compound	functional	remark	electron barrier [eV]
IrTe2/AlGaSb2(110) metal-semiconductor junction	ML-r2SCAN with HSE06 band edges	this method failed a lab check	0.6
LaPt5/Si(111) metal-semiconductor junction, with F segregation	ML-r2SCAN with HSE06 band edges	this method failed a lab check	0.7
TaSn2/BeTe(001) metal-semiconductor junction	ML-r2SCAN with HSE06 band edges	this method failed a lab check	1.9
Re/Si(001) metal-semiconductor junction	ML-r2SCAN with HSE06 band edges	this method failed a lab check	0.5
Zr2Cu/InAlAs2(001) metal-semiconductor junction	ML-r2SCAN with HSE06 band edges	this method failed a lab check	0.4
YSe on Si(111), with segregated Te	ML-r2SCAN with HSE06 band edges	this method failed a lab check	0.5
PdTe/AlN(0001) metal-semiconductor junction	ML-r2SCAN with HSE06 band edges	this method failed a lab check	2.2
YPt3/AlN(0001) metal-semiconductor junction	ML-r2SCAN with HSE06 band edges	this method failed a lab check	3.0
NbS on Si(111), with segregated Pt	ML-r2SCAN with HSE06 band edges	this method failed a lab check	0.3
Sc3Si5/ZnO(10-10) metal-semiconductor junction	ML-r2SCAN with HSE06 band edges	this method failed a lab check	-0.4
Ti3Pd5 on InAlAs2(110)	ML-r2SCAN with HSE06 band edges	this method failed a lab check	0.5
V5Si3 on AlGaN2(0001)	ML-r2SCAN with HSE06 band edges	this method failed a lab check	1.4
V on SiGe(110)	ML-r2SCAN with HSE06 band edges	this method failed a lab check	0.6
PtGe2/Ge(111) metal-semiconductor junction	ML-r2SCAN with HSE06 band edges	this method failed a lab check	0.7
RhIn/CdS(0001) metal-semiconductor junction	ML-r2SCAN with HSE06 band edges	this method failed a lab check	0.2
ZrRu on AlGaSb2(110)	ML-r2SCAN with HSE06 band edges	this method failed a lab check	0.4
ScNi/Cd2SeTe(001) metal-semiconductor junction	ML-r2SCAN with HSE06 band edges	this method failed a lab check	-0.2
NiBi2/AlN(10-10) metal-semiconductor junction	ML-r2SCAN with HSE06 band edges	this method failed a lab check	2.9
NbCr2/GaAs(001) metal-semiconductor junction	ML-r2SCAN with HSE06 band edges	this method failed a lab check	0.6
Pd3B/ZnTe(001) metal-semiconductor junction	ML-r2SCAN with HSE06 band edges	this method failed a lab check	1.3
WB2/β-Ga2O3(100) metal-semiconductor junction	ML-r2SCAN with HSE06 band edges	this method failed a lab check	0.3
Sc3CoC4 on Ge(001)	ML-r2SCAN with HSE06 band edges	this method failed a lab check	0.4
W2B/H-terminated diamond(111) metal-semiconductor junction	ML-r2SCAN with HSE06 band edges	this method failed a lab check	4.7
IrSi/4H-SiC(0001) metal-semiconductor junction	ML-r2SCAN with HSE06 band edges	this method failed a lab check	1.9